Within ML-r2SCAN+rVV10, the (121) surface of Ca2Si (dicalcium silicide) (space group Pnma, #62) is found to have an ionization energy of 2.94 eV.
Within ML-r2SCAN+rVV10, monoclinic Cu2GeS3(010) deposited on half-Heusler ZrCoBi(110) (remark: this method failed a lab check) is found to have a work of separation of 1.74 J/m².